At the ML-DFT (r2SCAN) level, the (10-11) surface of CsLaAu2As2 in P63/mmc shows an adsorption energy of H by r2SCAN of -0.11 eV.
According to an ML model of a dielectric-dependent hybrid + SOC, the β-(AlxGa1−x)2O3 (x = 0.75)–β-(AlxGa1−x)2O3 (x = 0.375) heterointerface (substrate: β-AlGaO3(−201)) (remark: this method failed a lab check) has a hole barrier from the first layer into the second of -0.27 eV.
According to an ML model of a dielectric-dependent hybrid + SOC, the BaTiO3–PbSnO3 heterointerface (substrate: KTa0.25Nb0.75O3(001)) (remark: this method failed a lab check) has an electron barrier from the first layer into the second of 0.25 eV.
At the ML-DFT (r2SCAN) level, Cs3Li2I5 in Pnma, no. 62 shows a shear modulus of 5.2 GPa.
At the ML-DFT (r2SCAN) level, Zn2Si3HgAs8P in C2 shows a predicted band gap of 0.31 eV.
At the ML-DFT (r2SCAN) level, a neutral O vacancy in Gd4Ti3O12 in Pmna, no. 53 (oxygen-rich environment) shows a defect formation energy of 5.74 eV.
At the ML-hybrid DFT (HSE06) level, Al2O3–SiO2–MgO–Ta2O5 glass (24.5 mol% Al2O3, 42.6 mol% SiO2, 28.4 mol% MgO, 4.5 mol% Ta2O5) (remark: a learned potential made the glass) shows a predicted gap with tail states of 5.36 eV.
At the ML-HSE06 + SOC level, the GaAs1−xSbx (x = 0.8125)–Al0.9375Ga0.0625As0.3125Sb0.6875 heterointerface (substrate: GaSb(001)) (remark: this method failed a lab check) shows an electron barrier from the first layer into the second of 0.48 eV.
According to ML-r2SCAN with HSE06 band edges, PdGa5/AlGaN2 (0001) (remark: this method failed a lab check) has an electron barrier of 1.73 eV.
At the ML-r2SCAN+rVV10 level, P2H12Cl6N6Hg in C2/c shows a predicted band gap of 3.55 eV.
At the ML-DFT (r2SCAN) level, RuHf2ZrP4 in P2/m shows a shear modulus of 80 GPa.
According to ML-DFT (r2SCAN), the crystalline Au3Pd/Al2O3 interface, with 7 O/nm² at the interface (remark: a learned potential made the glass; this method failed a lab check) has an effective work function of 6.49 eV.
According to ML-r2SCAN+U+rVV10, a (100)-oriented surface of WB2O6 in Pbcm, no. 57 has an ionization energy of 8.48 eV.
At the ML-r2SCAN+D4 level, As8Te3 in R-3m, no. 166 shows a predicted band gap of 0.00 eV.
According to ML-r2SCAN+rVV10, the Pt3Sn (111)–ReB2 (11−20) interface (remark: this method failed a lab check) has a work of separation of 4.16 J/m².
At the ML-r2SCAN+rVV10 level, a (01-12)-oriented surface of K4NiF6 in R-3c, no. 167 shows a surface energy of 0.46 J/m2.